Formula; Symmetry; Case; Theory; Remark; Result
hafnium monosilicide/Ga2AsP (110) interface; -; -; ML-r²SCAN; -; energy per unit interface area 0.87 J m-2
monoclinic AuRuTe4 (gold ruthenium telluride); P2/m; -; ML-r2SCAN+rVV10; -; unscreened plasma frequency 2.31 eV
amorphous Sn40Ga25Se35; -; -; ML-r2SCAN+rVV10; a learned potential made the glass; density ρ 5.44 g/cm3
monoclinic BiKP2Se6; P2_1; -; ML-r2SCAN+rVV10; -; electron effective mass 1.43 mₑ
monoclinic Ba2GeF8; C2/m; F-site S (S_{F}), in the growth that favours it most; ML-r2SCAN with HSE06 band edges; further charges may be stable; formation energy (E_F = E_g/2) 2.25 eV
MnIn2Ag2Hg4S9; I-42m; -; ML-r²SCAN; -; m_h* 1.34 mₑ
lead (111) contact to 1L MoSSe (S side down); -; -; ML-r2SCAN+rVV10 with HSE06 band edges; this method failed a lab check; Schottky barrier Φ_n 0.24 eV
orthorhombic Y2CrB6 (yttrium chromium boride); Pbam; (021) surface; ML-GGA-PBEsol; -; electron work function 3.72 eV
orthorhombic Ge4SnO4TeSe5; C222_1; -; ML-r²SCAN; -; predicted E_gap 1.70 eV
orthorhombic Dy-Ir-Al compound Dy3Ir2Al2; Immm; -; ML-r²SCAN; -; G 37.8 GPa
crystalline TaYN2 on amorphous HfSiO4 with 7 O/nm² between them; -; -; ML-r²SCAN; "a learned potential made the glass; this method failed a lab check"; effective metal work function 4.21 eV
rhombohedral potassium metagallate (KGaO2); R-3m; neutral missing O atom (v_{O}), O-rich; ML-r²SCAN; -; formation energy E_f 5.63 eV